Learned estimates of DFT results.

## NpSrRb2O5 (space group Immm)
ML-HSE results
predicted band gap: 3.93 eV

## Ni3O2 (space group R32), (01-12) surface
ML-r²SCAN results
work function: 4.63 eV